Machine-learning estimates, not calculations

| compound | symmetry | case | functional | remark | result |
|---|---|---|---|---|---|
| α-quartz SiO2 | - | vacancy left by a missing Si atom and interstitial Cu side by side | ML-estimated HSE06 | shallow levels aren't counted | thermodynamic -1/-2 level above the valence band 5.02 eV |
| theta-Al2O3 | - | I on O's site next to interstitial Co | estimated HSE06 | shallow levels aren't counted | energy of the +3/+2 transition above the valence band top 1.81 eV |
| beta-Ga2O3 | C2/m | complex of a Be_i interstitial and interstitial Cl | estimated HSE06 | shallow levels aren't counted | ε(+3/+2) − E_V 2.08 eV |
| wurtzite GaN | - | interstitial Li next to interstitial N | estimated HSE06 | shallow levels aren't counted | +1/0 thermodynamic level (from VBM) 1.72 eV |
| monoclinic ZrO2 | - | nearest-neighbor pair of a P atom occupying a Zr site and La on the Zr site | surrogate HSE06 | shallow levels aren't counted | ε(+1/0) above the valence band maximum 0.85 eV |
| monoclinic HfO2 | P21/c | Na-on-Hf substitution directly beside Lu at a site normally held by Hf | estimated HSE06 | shallow levels aren't counted | E(+1/0) − E_VBM 0.5 eV |
| wurtzite AlN | - | Mn_Al substitutional defect and As occupying one N site on neighbouring sites | surrogate HSE06 | shallow levels aren't counted | +2/+1 charge-state transition energy above the VBM 1.19 eV |
| β-Si3N4 | P63/m | niobium in place of one silicon atom beside a La_Si substitution | estimated HSE06 | shallow levels aren't counted | transition level above valence band (0/-1) 3.76 eV |